Calculated results with some random noise added

According to approximate HSE06, a nearest-neighbor pair of an O interstitial and a H_i interstitial in low quartz (SiO2) has a pair binding energy at total charge +1 of 0.08 eV.
At the approximate HSE06 level, S occupying one Si site with As substituting for Si as its nearest neighbour in c-Si shows a pair binding energy at total charge 0 of 1.18 eV.
According to approximate HSE06, the nearest-neighbour configuration of substitutional Ga on the Si site and an extra F atom between lattice sites in SiGe, ordered as zinc blende (the real alloy is random) (remark: Ga_Si–F_i can rearrange into a lower defect; F_i can rearrange into a lower defect) has a pair binding energy for a Fermi level at the conduction band's bottom of -0.44 eV.
At the approximate HSE06 level, a complex of aluminum replacing a gallium atom and fluorine in place of one oxygen atom in InGaZnO4 in P2/m (an ordered alloy) shows a binding energy of the neutral pair of -0.07 eV.
According to approximate HSE06, substitutional Mg on the Hf site with one Al atom in place of a host Hf atom as its nearest neighbour in monoclinic HfO2 in P21/c (remark: the host may rearrange around Al_Hf–Mg_Hf(0)) has a binding energy (positive if they attract) (between neutral defects) of 0.94 eV.
According to approximate HSE06, an extra H atom between lattice sites adjacent to Zn on the Sn sublattice in rutile SnO2 has a E_B (neutral) of 3.12 eV.
At the approximate HSE06 level, Be at a site normally held by In adjacent to substitutional C on the P site in zinc-blende InP shows a binding energy (positive if they attract) (between neutral defects) of -0.17 eV.
At the approximate HSE06 level, Si substituting for Hf next to the Mg-on-Hf substitution in HfZrO4 in Pc (an ordered alloy) (remark: the host may rearrange around Mg_Hf–Si_Hf(+1); a lower state of Mg_Hf–Si_Hf(+1) may be missing; the host may rearrange around Mg_Hf(0)) shows a pair binding energy (Mg_Hf(0) + Si_Hf(+1) → Mg_Hf–Si_Hf(+1)) of 1.59 eV.